A fitted model's guesses for known or invented materials (not first-principles results).

crystal	symmetry	method	Re ε<sub>r</sub> at 633 nm wavelength
tetragonal ordered ScNi<sub>2</sub>Ga<sub>0.5</sub>Al<sub>1.5</sub>	P-4m2	ML-r2SCAN	-5.2